Estimates for ideal, clean interfaces

According to estimated r2SCAN+rVV10, NbAu2(10-10) on top of K2PtCl6(110) (remark: this method failed a lab check: work of separation) has a W<sub>sep</sub> of 1.89 J/m².
At the estimated r2SCAN+rVV10 level, P6<sub>3</sub>/mmc Sr(10-10)/Pm-3n Nb<sub>3</sub>Au(111) shows a W<sub>sep</sub> of 2.19 J/m².
At the estimated r2SCAN+rVV10 level, Cmcm FeAl6(001) on Pm-3m HoHg(110) shows a W<sub>sep</sub> of 2.32 J/m².
According to estimated r2SCAN+rVV10, P4<sub>2</sub>/mnm CrO<sub>2</sub>(100)/I4/mcm Zr<sub>2</sub>Si(101) has a W<sub>sep</sub> of 3.47 J/m².
At the estimated r2SCAN+rVV10 level, P6<sub>3</sub>22 Ni<sub>3</sub>N(10-11)/R3m GeTe(11-20) (remark: this method failed a lab check: work of separation) shows a W<sub>sep</sub> of 2.67 J/m².
At the estimated r2SCAN+rVV10 level, Im-3m Mo(110) on C2/m MgV2O6(10-1) (remark: this method failed a lab check: work of separation) shows a W<sub>sep</sub> of 2.51 J/m².
According to estimated r2SCAN+rVV10, I-42d CuGaSe<sub>2</sub>(110)/I4<sub>1</sub>/a SrAu<sub>2</sub>O<sub>4</sub>(110) has a W<sub>sep</sub> of 1.36 J/m².
At the estimated r2SCAN+rVV10 level, Pm-3m LaSn<sub>3</sub>(110)/R-3m RbErO<sub>2</sub>(10-14) (remark: this method failed a lab check: work of separation) shows a W<sub>sep</sub> of 0.83 J/m².
At the estimated r2SCAN+rVV10 level, Fm-3m TaN(100)/Fm-3m Al(110) shows a W<sub>sep</sub> of 1.6 J/m².
At the estimated r2SCAN+rVV10 level, P63mc BeO(0001)B on F-43m CdTe(111)B shows a W<sub>sep</sub> of 0.63 J/m².
According to estimated r2SCAN+rVV10, P4<sub>2</sub>/nmc HfO<sub>2</sub>(100)/Fm-3m Cs<sub>2</sub>SnCl<sub>6</sub>(110) has a W<sub>sep</sub> of 0.39 J/m².
According to estimated r2SCAN+rVV10, Pm-3m NdCd(100)/Fm-3m LaBi(100) has a W<sub>sep</sub> of 1.34 J/m².